# A fitted model's guesses for possibly hypothetical materials

ML-r2SCAN predicts that dilute-limit Ge incorporation in Ru (space group P6<sub>3</sub>/mmc) has a heat of solution from its element of 0.22 eV.

ML-r2SCAN gives dilute-limit Y incorporation in face-centered cubic Zn a heat of solution from its element of -0.67 eV.

ML-r2SCAN+rVV10 predicts that dilute-limit La incorporation in C (space group P6<sub>3</sub>/mmc) has a heat of solution from its element of 6.91 eV.

ML-r2SCAN predicts that a dilute S solute in Ti (space group P63/mmc) has a heat of solution from its element of -1.33 eV.